Learned estimates of DFT results for known or invented materials

Zr2Ti5Al13 (001) surface (P4/mmm, no. 123)
functional: ML-r²SCAN
work function: 4.19 eV